Estimates, from a fitted model

The room-temperature ML-estimated elastic constant C44 for Sr$_{0.06}$Ca$_{0.06}$Mn$_{2.43}$Al$_{1.98}$Fe$_{0.47}$Si$_{3}$O$_{12}$ is approximately 94 GPa. The reference value for the ML-estimated C44 of MoTiV is 52 GPa.